1. SrRhAu₃ (space group I4/mmm): ML-r²SCAN absorptance averaged over the solar spectrum in the opaque limit 45 %